Estimated by a model fitted to DFT

At the surrogate HSE06 level, La on W's site next to a vacancy of W in bulk 2H-WSe2 shows an energy gain upon La_W(-1) + v_W(-2) → La_W–v_W(-3) of 1.08 eV.
At the ML-HSE06 level, silicon substituting for zirconium next to an extra, interstitial copper atom in monoclinic ZrO2 shows a stabilization energy of the pair in Si_Zr(0) + Cu_i(-1) → Si_Zr–Cu_i(-1) of 1.6 eV.
At the ML-estimated HSE06 level, Se on N's site next to Zn on Al's site in wurtzite AlN (remark: shallow levels aren't counted) shows a transition level above valence band (+4/+2) of 0.11 eV.
At the ML-estimated HSE06 level, a Na_Al substitution paired with Sr in place of one Al atom in alpha-Al2O3 [R-3c] shows a binding energy of the complex formed via Na_Al(0) + Sr_Al(0) → Na_Al–Sr_Al(0) of 1.54 eV.
At the ML-predicted r2SCAN level, the Cr interstitial in charge state +2 in 4H-SiC shows a migration barrier of 2.98 eV.
At the ML-HSE06 level, Sc at a site normally held by C immediately neighbouring one Ag atom in place of a host C atom in C [Fd-3m] shows a Fermi-level-dependent binding energy at the conduction band's bottom of 0.25 eV.
At the surrogate HSE06 level, a single F atom replacing S with Nb substituting for Mo as its nearest neighbour in bulk 2H-MoS2 (remark: shallow levels aren't counted) shows a ε(0/-1) above the valence band maximum of 1.08 eV.
According to surrogate HSE06, Sr occupying one In site adjacent to O at a site normally held by P in zinc-blende InP has a binding energy of the neutral pair of 2.49 eV.
At the ML-HSE06 level, the Sn_B-Li_i pair in h-BN [P63/mmc] shows a neutral-state association energy of 4 eV.
At the ML-HSE06 level, the 1NN complex of Mg on the Si sublattice with a single Cl interstitial in silicon (remark: shallow levels aren't counted) shows a ε(+1/0) referenced to the valence band edge of 0.35 eV.
According to ML-HSE06, a nearest-neighbor pair of P on the O site and As substituting for O in wurtzite BeO (remark: shallow levels aren't counted) has an energy of the -1/-2 transition below the conduction band bottom of 4.71 eV.
At the ML-estimated HSE06 level, the nearest-neighbour pair of a single Ca atom replacing Ga and one C atom in place of a host Ga atom in β-Ga2O3 shows a binding energy (positive if they attract) (C_Ga(+1) + Ca_Ga(-1) → C_Ga–Ca_Ga(0)) of 1.01 eV.
According to ML-HSE06, an interstitial Li atom directly beside B on the Hf sublattice in Hf0.5Zr0.5O2 in hafnia's polar orthorhombic form, with Hf and Zr in alternate (001) planes has a binding energy (Fermi level at the host's own trapped hole's level) of 0.9 eV.
According to ML-predicted HSE06, the Cl_O-F_O pair in rutile GeO2 has a binding energy with pair and constituents neutral of 0.04 eV.
At the surrogate HSE06 level, a complex of substitutional Si on the Hf sublattice and W replacing a Hf atom in polar orthorhombic HfO2 [Pca21] shows a binding energy at E_F = the host's own trapped hole's level of 0.35 eV.
According to surrogate HSE06, phosphorus in place of one silicon atom paired with a Si_i interstitial in α-quartz SiO2 [P3221] has an energy lowering upon pairing, P_Si(+1) + Si_i(0) → P_Si–Si_i(+1) of 2.12 eV.
At the ML-HSE06 level, N on O's site next to interstitial Fe in sinoite (Si2N2O) shows a binding energy when E_F lies at the conduction band's bottom of -0.3 eV.
According to ML-HSE06, the Br_S-O_S complex in tungstenite (WS2) [P63/mmc] has a binding energy evaluated at the conduction band's bottom of 0.09 eV.
At the estimated HSE06 level, a complex of Cl substituting for S and an extra, interstitial Cu atom in zinc-blende ZnS shows an equilibrium binding energy at the valence band's top of -0.74 eV.
At the ML-HSE06 level, C occupying one O site paired with a single Ga atom replacing Ti at nearest-neighbour distance in tetragonal SrTiO3 [I4/mcm] shows a defect-pair binding energy for C_O(-1) + Ga_Ti(-1) → C_O–Ga_Ti(-2) of 0.18 eV.
At the ML-predicted HSE06 level, Sn_i in charge state 0 in CdTe [F-43m] (zinc-blende) shows a migration barrier of 0.63 eV.
At the estimated HSE06 level, C at a N site paired with Y substituting for Ga in wurtzite GaN (remark: shallow levels aren't counted) shows a location of ε(+3/0) above the valence band edge of 0.31 eV.
At the ML-predicted HSE06 level, a W_Y substitution paired with Zn on the Y site in cubic Y2O3 [Ia-3] (remark: shallow levels aren't counted) shows a transition level above valence band (+3/+2) of 0.34 eV.
At the estimated HSE06 level, substitutional chlorine on the oxygen sublattice paired with potassium replacing a scandium atom in cubic Sc2O3 [Ia-3] (remark: shallow levels aren't counted) shows a ε(-1/-2) referenced to the valence band edge of 5.61 eV.